Learned estimates of DFT results for materials that may not exist.

ML-r2SCAN+rVV10 predicts that monoclinic CaSb₂Sn₂Y₂ [#6] has a formation energy of -0.95 eV per atom.
ML-r2SCAN+rVV10 gives orthorhombic Nd₂RhSi₃ [#25] (remark: 4f levels left out) a predicted band gap of 0.00 eV.
ML-HSE predicts that monoclinic BCuRb₃S₈Sb₃ [#9] has a predicted band gap of 2.50 eV.
ML-r2SCAN+D3 predicts that amorphous Sn₉As₄₂Se₄₉ (at.%) (remark: a learned potential made the glass) has a formation energy of -0.05 eV/atom.
ML-r²SCAN gives monoclinic N₃Sc₃Ti [#8] a shear modulus of 125 GPa.
ML-r2SCAN+rVV10 gives single-layer WS₂ contacted by Ta₂Se a unrelaxed work of separation of 0.34 J/m².
ML-r2SCAN+rVV10 predicts that HfO₂(100) (P4₂/nmc) on top of W₂C(010) (Pbcn) (remark: this method failed a lab check) has a work of separation of 2.87 J/m².
ML-r2SCAN with HSE06 band edges gives the Sn(Bi) defect in rhombohedral B₂BiO₆Sc [#148] (remark: further charges may be stable) a transition level above valence band (0/-1) of 2.48 eV.
ML-r²SCAN gives amorphous Ir55Si26Ti19 oxide (remark: a learned potential made the glass) a static dielectric constant of 11.9.
ML-HSE06+SOC gives the In₀.₁₈₇₅Ga₀.₈₁₂₅Sb/In₀.₆₂₅Al₀.₃₇₅As₀.₇₅Sb₀.₂₅ heterojunction, pseudomorphic on InAs(001) (remark: this method failed a lab check) an electron barrier from the first layer into the second of -0.30 eV.
ML-HSE gives the orthorhombic Al₃GaLi₂N₂O₄(010) surface [#26] (from the bulk band edges) an ionization potential of 6.53 eV.
ML-r2SCAN+rVV10 gives FePt(101) (P4/mmm) on top of GaAs(100) (F4̄3m), coincidence cell 2 (remark: this method failed a lab check) a work of separation of 2.37 J/m².
ML-HSE gives K2IrF6 [P-3m1] an electronic permittivity of 2.27.
ML-r2SCAN+rVV10 with HSE06 band edges gives single-layer ZrS₃ contacted by HfN(100) (remark: this method failed a lab check) an electron barrier of 0.14 eV.
ML-r²SCAN predicts that the (100) surface of CsBaBi [Pnma] has a surface energy of 0.28 J/m².
ML-r2SCAN+rVV10 gives PtSi(111) with a Rh(001) overlayer (remark: this method failed a lab check) a work of separation of 4.27 J/m².
ML-HSE06+SOC gives the Si₀.₇₁₈₇₅Ge₀.₂₈₁₂₅/Si₀.₇₅Ge₀.₁₂₅Sn₀.₁₂₅ heterojunction, pseudomorphic on GaAs(001) (remark: this method failed a lab check) an electron barrier from the first layer into the second of 0.16 eV.
ML-r2SCAN+rVV10 predicts that amorphous (TiO₂)₀.₈₀₂(Bi₂O₃)₀.₁₀₈(Nb₂O₅)₀.₀₉ (remark: a learned potential made the glass) has a density of 5.14 g/cm³.
ML-r²SCAN gives the hexagonal ordered Mg₀.₂₅Cd₀.₇₅(101̄0) surface [#194] an adsorption energy of O by r2SCAN of -0.45 eV.
ML-r2SCAN+rVV10 predicts that amorphous Si₀.₇₁Al₀.₂₄B₀.₀₅O₀.₇₄₂N₀.₇₄₂ (remark: a learned potential made the glass) has a density of 2.81 g/cm³.
ML-r2SCAN+rVV10 predicts that Al5Te12Pd15Se4 [C2] has a plasma frequency of 1.88 eV.
ML-r²SCAN predicts that amorphous As₄₀Se₁₅S₄₅ (at.%) (remark: a learned potential made the glass) has a static dielectric constant of 9.4.
ML-HSE predicts that cubic ordered In₀.₈₇₅Al₀.₁₂₅P [#216] has an electronic permittivity of 8.8.
an ML model of the study of a defect (r2SCAN, against HSE06's band edges) gives the N(O) defect in cubic ORb₂ [#225] (remark: further charges may be stable) a defect's formation energy in mid-gap, under the growth that favours it of 2.70 eV.